# ML estimates (not simulated directly)

compound, symmetry, system, method, remark, result
Sr4SbPO, I4mm, Zr on O's site, ML-r²SCAN+rVV10 with HSE06 band edges, further charges may be stable, transition level above valence band (+1/0) 0.9 eV
Ba6Ni5O15, R32, -, ML-r²SCAN+U, without LO-TO splitting, top optical phonon 666 cm-1
"Lu5Si3/Si (001) metal-semiconductor junction, with Se segregated at the interface", -, -, ML-DFT-r2SCAN, -, interface energy 0.4 J/m²
amorphous Sb69P31, -, -, ML-r²SCAN with HSE06's shift, a learned potential made the glass; this method failed a lab check, estimated Tauc gap 0.3 eV
triclinic C12H5N5O2S6, P-1, -, ML-r²SCAN+rVV10, -, energy of formation 0.1 eV/atom
monoclinic RbNbO3, Cc, -, ML-DFT-r2SCAN, -, static permittivity 38
rhombohedral Ti5GeTe4, R-3m, -, ML-r²SCAN+rVV10, -, bulk modulus 70 GPa
trigonal Cu13O3, P-3m1, -, ML-DFT-r2SCAN, -, phonon-limited resistivity at 300 K 32 μΩ cm
rhombohedral K2Mn3(HPO3)4, R-3m, -, ML-r²SCAN+U, -, mean electron mass 5 m_e
BaF2 (111) (fluorite type) covered by NiAl (110), -, -, ML-r²SCAN+rVV10 with HSE06 band edges, -, electron barrier 2.8 eV
orthorhombic CdZn2S3, Fdd2, -, ML-DFT-r2SCAN, -, mean electron mass 0.19 m_e
Pd (111) [Fm-3m]/MgB4 (100) [Pnma] interface, -, -, ML-r²SCAN+rVV10, this method failed a lab check, work of separation 2.8 J/m²